Estimates, from a fitted model

For each compound: ML-estimated effective electron mass [m₀]; ML-estimated characteristic Debye temperature [kelvins]; ML-estimated enthalpy of formation [eV/atom]; ML-estimated melting point [K]
tungsten(III) chloride (WCl3) is 4.1, 160, -0.96, 710
Zn3.85Cd0.15Se4 is 0.14, 270, -0.85, 1700
GaSb0.15As0.85 is 0.047, 330, -0.37, 1300